CaO-SiO2-HfO2 glass (molar ratio 61:24:15) by ML-DFT (r2SCAN) (remark: a learned potential made the glass) → static relative permittivity 12.0